A vacancy on the Hf sublattice in Sr3HfGe2N6 (C2/m, no. 12) (in the growth that favours it most) was studied in ML-r2SCAN with HSE06 band edges (remark: further charges may be stable), where its formation energy with Fermi level in mid gap equals 5.24 eV.

Rh on Si's site in Zn2SiO4 (Pbca) was studied in an ML model of the study of a defect (r2SCAN, against HSE06's band edges) (remark: further charges may be stable), where its defect's formation energy in mid-gap, under the growth that favours it equals 3.10 eV.

Within ML-r2SCAN with HSE06 band edges, a Np-on-K antisite in K2Rh2NpS6 (C2/m, no. 12) (in the growth that favours it most) (remark: further charges may be stable) is found to have a formation energy with Fermi level in mid gap of 1.50 eV.

Within ML-r2SCAN with HSE06 band edges, a vacancy on the Se sublattice in Cu2GaAlSe4 (I-42m, no. 121) (in the growth that favours it most) (remark: further charges may be stable) is found to have a formation energy with Fermi level in mid gap of 2.21 eV.

A vacancy on the S sublattice in AGS (I-42d, no. 122) (in the growth that favours it most) was studied in ML-r2SCAN with HSE06 band edges (remark: further charges may be stable), where its formation energy with Fermi level in mid gap equals 1.60 eV.

Within ML-r2SCAN with HSE06 band edges, Te-site I in SrCuTeF (P4/nmm, no. 129) (in the growth that favours it most) (remark: further charges may be stable) is found to have a formation energy with Fermi level in mid gap of 1.84 eV.

A vacancy on the F sublattice in ScNbF7 (Imm2, no. 44) (in the growth that favours it most) was studied in ML-r2SCAN with HSE06 band edges (remark: further charges may be stable), where its formation energy with Fermi level in mid gap equals 1.08 eV.

A Ti-on-Ba antisite in BaTiSiO5 (C2/c, no. 15) (in the growth that favours it most) was studied in ML-r2SCAN with HSE06 band edges (remark: further charges may be stable), where its formation energy with Fermi level in mid gap equals -0.67 eV.

A native In interstitial in ordered In0.875Ga0.125P (F-43m, no. 216) (in the growth that favours it most) was studied in ML-r2SCAN+rVV10 with HSE06 band edges (remark: further charges may be stable), where its formation energy with Fermi level in mid gap equals 2.63 eV.

A vacancy on the Zn sublattice in Hg2CdZnS4 (I-42m, no. 121) (in the growth that favours it most) was studied in ML-r2SCAN with HSE06 band edges (remark: further charges may be stable), where its formation energy with Fermi level in mid gap equals 1.73 eV.

Au on Zn's site in Zn2MoO4(TeO3) (P21) (in the growth that favours it most) was studied in ML-r2SCAN with HSE06 band edges (remark: further charges may be stable), where its formation energy with Fermi level in mid gap equals 1.60 eV.

Within ML-r2SCAN+rVV10 with HSE06 band edges, a vacancy on the Se sublattice in SrScAgSe3 (Cmcm, no. 63) (in the growth that favours it most) (remark: further charges may be stable) is found to have a formation energy with Fermi level in mid gap of 2.33 eV.